Surrogate-model predictions

When Ag₃Sn (100)/GdScO₃ (001) is calculated with surrogate r2SCAN+rVV10 (remark: this method failed a lab check: work of separation), the ideal work of separation (W_sep) is 0.92 J/m².
We ran surrogate r2SCAN+rVV10 on TiGe₂ (010)/TaNi₂ (110) and found that its ideal work of separation (W_sep) is 3.29 J/m².
We ran surrogate r2SCAN+rVV10 on Bi₂Se₃ (0001)/RbHoS₂ (0001) and found that its ideal work of separation (W_sep) is 0.25 J/m².
We ran surrogate r2SCAN+rVV10 on cubic LaAlO₃ (110)/RbTmO₂ (101̄4) and found that its ideal work of separation (W_sep) is 0.94 J/m².
We ran surrogate r2SCAN+rVV10 on W (110) deposited on diamond-structured C (111) (remark: this method failed its lab check) and found that its separation work is 2.97 J/m².
When Ta₂B (001)/V₂B₃ (010) is calculated with surrogate r2SCAN+rVV10, the ideal work of separation (W_sep) is 6.22 J/m².
We ran surrogate r2SCAN+rVV10 on VIr₃ (111)/ZrMo₂ (111) and found that its ideal work of separation (W_sep) is 5.93 J/m².
We ran surrogate r2SCAN+rVV10 on TiSi₂ (111) [Fddd]/PdHg (110) and found that its ideal work of separation (W_sep) is 2.03 J/m².